These calculated values have been blurred a little, so none is exact

## HfO2 (space group Pca21), N on O's site next to Sr on Hf's site
approximate hybrid DFT (HSE06) results
pair binding energy for neutral defects (energy released on pairing): 2.13 eV